Q: What does ML-DFT (r2SCAN) give for Ac₂O₇Pd₂ (Fd3̄m, #227) (at 300 K)?
A: The lattice thermal conductivity is 7.0 W/(m K).

Q: What does ML-r2SCAN+rVV10 give for orthorhombic inverse perovskite OSiSr₃ (at 300 K)?
A: The lattice thermal conductivity is 2.37 W/(m K).

Q: What does ML-r2SCAN+rVV10 give for GeN₂O₆ (P2₁/c, #14) (at 300 K)?
A: The lattice thermal conductivity is 2.31 W/(m K).

Q: What does ML-r2SCAN+U give for Ba₃Ca₈Mn₄O₂₇Ti₃ (P2₁/m, #11) (at 300 K)?
A: The lattice thermal conductivity is 2.66 W/(m K).

Q: What does ML-r2SCAN+U give for TlCoF3 (C2/m) (at 300 K)?
A: The lattice thermal conductivity is 1.12 W/(m K).

Q: What does ML-r2SCAN+U give for Ba₂Cu₂Gd₂O₁₁Ti₂ (Pmc2₁, #26) (at 300 K)?
A: The lattice thermal conductivity is 2.69 W/(m K).

Task: estimate the ML-r2SCAN+U result for Ca₃₀FeNiO₃₂ (P4/mmm, #123) (at 300 K).
Answer: lattice thermal conductivity 10.5 W/(m K)

Task: estimate the ML-DFT (r2SCAN) result for Sr₂YRuO₆ (strontium yttrium ruthenate) (P2₁/c, #14) (at 300 K).
Answer: lattice thermal conductivity 3.34 W/(m K)

Task: estimate the ML-DFT (r2SCAN) result for SUO4 (Pbcm) (at 300 K).
Answer: lattice thermal conductivity 2.89 W/(m K)

Task: estimate the ML-DFT (r2SCAN) result for Ti6PtO12 (R-3) (at 300 K).
Answer: lattice thermal conductivity 3.7 W/(m K)

Q: What does ML-r2SCAN+rVV10 give for HgNi₃Se₄ (P4̄3m, #215) (at 300 K)?
A: The lattice thermal conductivity is 1.38 W/(m K).

Q: What does ML-r2SCAN+rVV10 give for GeLi₂MgTe₄ (I4̄2m, #121) (at 300 K)?
A: The lattice thermal conductivity is 4.0 W/(m K).